Output of a DFT surrogate for materials that may not exist (not calculations):

ML-r2SCAN on a learned potential's paths run on Cr [P63/mmc, hexagonal], chromium vacancy diffusion, path: the easiest finished: migration barrier = 1.16 eV
ML-r2SCAN on a learned potential's paths run on Mn2Ga6P [P21212, orthorhombic], diffusion of interstitial manganese, path: the easiest finished: migration barrier = 0.79 eV